Values estimated by a neural network (not calculations):

* LaPdRhGaAs [P4/nmm]: ML-DFT-r2SCAN root mean square (RMS) electron velocity on the Fermi surface 4.51 ×10⁵ m/s
* monoclinic NRe3Sb2Ta3 [#14]: ML-r2SCAN+rVV10 root mean square (RMS) electron velocity on the Fermi surface 3.27 ×10⁵ m/s
* tetragonal Mn2YZn5 [#139]: ML-DFT-r2SCAN root mean square (RMS) electron velocity on the Fermi surface 4.23 ×10⁵ m/s
* tetragonal NiRh2V [#123]: ML-DFT-r2SCAN root mean square (RMS) electron velocity on the Fermi surface 4.16 ×10⁵ m/s
* tetragonal Cu2OZr4 [#139]: ML-DFT-r2SCAN root mean square (RMS) electron velocity on the Fermi surface 2.77 ×10⁵ m/s
* rhombohedral CrEr2Ga [#160]: ML-DFT-r2SCAN root mean square (RMS) electron velocity on the Fermi surface 2.95 ×10⁵ m/s
* ScAgRu2C [P4/mmm]: ML-DFT-r2SCAN root mean square (RMS) electron velocity on the Fermi surface 4.64 ×10⁵ m/s
* Sr3Hf2Al3Ge4Rh5 [P2/m]: ML-DFT-r2SCAN root mean square (RMS) electron velocity on the Fermi surface 3.83 ×10⁵ m/s
* hexagonal C2SrV4Zn [#187]: ML-DFT-r2SCAN root mean square (RMS) electron velocity on the Fermi surface 2.58 ×10⁵ m/s
* monoclinic N2TaTi2 [#15]: ML-DFT-r2SCAN root mean square (RMS) electron velocity on the Fermi surface 3.91 ×10⁵ m/s
* orthorhombic CeFe4Si [#65]: ML-DFT-r2SCAN root mean square (RMS) electron velocity on the Fermi surface 2.36 ×10⁵ m/s
* Zr4IrAu [P4/mcc]: ML-DFT-r2SCAN root mean square (RMS) electron velocity on the Fermi surface 2.16 ×10⁵ m/s